Approximate values: calculated results with some random noise added.

Q: What is the approximate r2SCAN meta-GGA three-dimensional migration energy for vanadium migration by the vacancy mechanism in Al (Fm-3m, fcc, on Al's site, paired with a vacancy of Al)? A: about 2.18 eV.
The table lists the approximate r2SCAN (VASP, relaxed) impurity segregation energy from the bulk for B substituting for Si in plane 5 (site 1, 4 Si neighbors) at the a-Ti0.50Si0.50/Si interface, sample 17 as -0.58 eV.
Q: What is the approximate HSE06 hybrid DFT pair binding energy (energy cost of separating the pair) for neutral pair from neutral constituents for F on N's site next to In on Ga's site in wurtzite GaN (P63mc)? A: about 0.63 eV.
We report the approximate r2SCAN+rVV10 with HSE06 band edges hole injection barrier for monolayer GeSe on Pd(111) (remark: this method failed a lab check: a barrier's change between two contacts, against spectra) as 0.6 eV.
The entry for an O vacancy paired with Ti on the Hf site in monoclinic hafnium oxide (P2_1/c, no. 14) records the approximate r2SCAN meta-GGA ΔE relative to the closest pair (lowest found, q = +2, d = 3.57 Å) as about 0.07 eV.
The predicted metastable (0/−) defect level above the top of the valence band for an O vacancy paired with Si on the Y site in bixbyite yttrium oxide, using approximate HSE06 hybrid DFT, is about 4.53 eV.
The approximate HSE06 + spin-orbit coupling Φ_Bn shift for the Sb-doped a-Ti0.33Si0.67/Si contact (sample 2, dopant on Si site 1 in the film, coordination 2 Ti + 3 Si) is -0.1 eV.
Within approximate r2SCAN with HSE06 band edges, the electron injection barrier for the interface between CoIn3 and c-BN(001) (remark: this method failed its lab check) comes to about 2.83 eV.
For Si0.5Ge0.5 on (110) Si with Al substitution for either Ge or Si at the interface (impurity sheet density 1.19×10¹⁴ cm⁻²) (remark: the alloy is an ordered stand-in), we find the approximate r2SCAN meta-GGA interfacial segregation energy relative to bulk Si0.5Ge0.5 to be 0.02 eV.
